Surrogate-model predictions

Crystal  Case  Functional  Result
beta-Ga2O3  interstitial Li paired with an extra, interstitial O atom  ML-estimated HSE06  reaction energy gain for Li_i(+1) + O_i(-2) → Li_i–O_i(-1) 1.68 eV
monoclinic HfO2  empty O lattice site with Se on the O sublattice as its nearest neighbour  ML-estimated HSE06  charge-conserving binding energy for Se_O(0) + v_O(-1) → Se_O–v_O(-1) 0.72 eV
zinc-blende InP  nearest-neighbour pair of Mn at a site normally held by In and Ge at a site normally held by In  estimated HSE06  neutral complex dissociation energy 1.16 eV
bulk hexagonal BN  complex of one Ni atom in an interstitial position and the Be-on-B substitution at nearest-neighbour separation  ML-estimated HSE06  binding energy evaluated at mid-gap 1.55 eV